Machine-learning estimates for possibly hypothetical materials

compound  space group  case  theory  remark  result
TiAl(101) on HfO2(100) (polar orthorhombic hafnia structure)  -  -  ML-r2SCAN+rVV10 with HSE06 band edges  -  electron barrier 1.6 eV
(11-21)-oriented Al3Ag2Pr surface  P6/mmm  -  ML-r2SCAN  -  surface energy 1.2 J/m2
ZrInCuS3  Pnma  Zr diffusion via vacancies, ion charge: 1, path: the easiest  ML-HSE06 on a learned potential's paths  -  migration barrier 1.5 eV
amorphous Sr39Zr36Si25 oxide  -  -  ML-r2SCAN+rVV10  a learned potential made the glass  formation energy -3.4 eV/atom
PuSc2Li3Te6  Imm2  -  ML-HSE06  -  estimated band gap 1.3 eV
Y2(GeN2)3  C2/m  neutral N vacancy, N-rich  ML-r2SCAN  -  formation energy 2.0 eV
Ge3TeW6S18  C2/c  -  ML-r2SCAN+rVV10  -  estimated band gap 0.8 eV
Cs2RbNa  P21/m  -  ML-r2SCAN  -  estimated band gap 0.0 eV
CoRh2Te2  Ibam  -  ML-r2SCAN  -  estimated band gap 0.0 eV
W3Cu2Ta2MgHfO17  R3m  -  ML-r2SCAN+U  -  hole mass 5 m_e
(1 0 0)-oriented Mo4CrO6 surface  P4/mbm  -  ML-r2SCAN  -  surface energy 1.3 J/m2
YbCsP2O7  P2_1/c  -  ML-G0W0 with spin-orbit coupling  -  estimated band gap 5.9 eV
HfW2 on Si(001), with segregated Ba  -  -  ML-r2SCAN with HSE06 band edges  this method failed a lab check  electron barrier 0.2 eV
amorphous C92Si4N4 at 3.176 g/cm³  -  -  ML-r2SCAN+rVV10  a learned potential made the glass  formation energy 0.6 eV/atom
Re(0001)–Y2SiO5(001) interface  -  -  ML-r2SCAN+rVV10 with HSE06 band edges  -  electron barrier 3.1 eV
VB on InP(001)  -  -  ML-r2SCAN with HSE06 band edges  this method failed a lab check  electron barrier 0.4 eV
(Mo,W)Ox-inserted amorphous SiO2/HfO2 (inserted cations: 75% Mo, 25% W)  -  -  ML-r2SCAN  a learned potential made the glass; this method failed a lab check; the HfO2 is largely crystalline  threshold shift -0.22 V
As2S3  P-1  As-site N  ML-r2SCAN+rVV10 with HSE06 band edges  further charges may be stable  transition level above valence band (0/-1) 1.8 eV
C23H40N2O5  C2  -  ML-r2SCAN+rVV10  -  shear modulus 5 GPa
(1 0 -1)-oriented Ga2Ti2N surface  C2/m  -  ML-r2SCAN  -  work function 4.0 eV
glassy Hf–Si–La–O–N (18.3 at.% Hf, 11.2 at.% Si, 5.6 at.% La, 59.7 at.% O and 5.2 at.% N)  -  -  ML-r2SCAN with HSE06's shift  a learned potential made the glass; this method failed a lab check  estimated Tauc gap 4.9 eV
Fm-3m NaCl(110) on P63/mmc MoSe2(0001)  -  -  ML-r2SCAN+rVV10  this method failed a lab check  work of separation 0.2 J/m²
NiSb on diamond(111)  -  -  ML-r2SCAN  -  interface energy 3.7 J/m²
RhInK2O4  P-3m1  -  ML-r2SCAN  -  formation energy -1.5 eV/atom
Bi2B4O9  Pbam  B vacancy  ML-HSE06  further charges may be stable  transition level above valence band (0/-1) 1.5 eV
(0 2 1)-oriented Ir5Fe surface  Cmmm  -  ML-r2SCAN  -  work function 4.8 eV
(0 1 0)-oriented Pt19Ru3Sn3Zn surface  Amm2  -  ML-r2SCAN+rVV10  -  work function 5.2 eV
CuEuTeF  P4/nmm  F self-interstitial  ML-HSE06  further charges may be stable  transition level above valence band (0/-1) 0.3 eV
β-(AlxGa1−x)2O3 (x = 0.25)/β-Al1.25In0.25Ga0.5O3 interface, pseudomorphic on β-Al0.75In0.25GaO3(−201)  -  -  an ML model of a dielectric-dependent hybrid with spin–orbit coupling  this method failed a lab check  hole barrier from the first layer into the second 0.1 eV
FeRu4Al3  R3  -  ML-r2SCAN  -  bulk modulus 220 GPa
LaB6 on InAs(110)  -  -  ML-r2SCAN  -  interface energy 1.1 J/m²
Cs3B4Ge32  P2/m  -  ML-r2SCAN  -  estimated band gap 0.0 eV